Estimated by a model fitted to DFT

With ML-estimated r2SCAN+rVV10, we obtain for MoN(11$\bar{2}$0) with a Hf(10$\bar{1}$1) overlayer a work of separation (WoS) of 4.62 J/m2.
Calculations on CoGa$_3$(001) with an Ir$_3$Ge$_7$(100) overlayer with ML-estimated r2SCAN+rVV10 yield a work of separation (WoS) of 2.62 J/m2.
Calculations on P63/mmc MnBi(10-10) on P6/mmm TiB2(10-12) with ML-estimated r2SCAN+rVV10 yield a work of separation (WoS) of 2.23 J/m2.
Calculations on I-4 Ni3P(110) on Fm-3m KBr(100) with ML-estimated r2SCAN+rVV10 (remark: this method failed a lab check: work of separation) yield a work of separation (WoS) of 0.43 J/m2.
With ML-estimated r2SCAN+rVV10, we obtain for TlI(001) with a BaCeO$_3$(001) overlayer a work of separation (WoS) of 0.77 J/m2.
With ML-estimated r2SCAN+rVV10, we obtain for Pm-3m ThRh3(110) on Pm-3m SrZrO3(100) (remark: this method failed a lab check: work of separation) a work of separation (WoS) of 2.07 J/m2.
Calculations on Pm-3m HoTl(100) on Pm-3m LaPb3(100) with ML-estimated r2SCAN+rVV10 yield a work of separation (WoS) of 2.02 J/m2.
Calculations on P63/mmc CuS(0001) on P63/mmc MoS2(0001) with ML-estimated r2SCAN+rVV10 (remark: this method failed a lab check: work of separation) yield a work of separation (WoS) of 0.72 J/m2.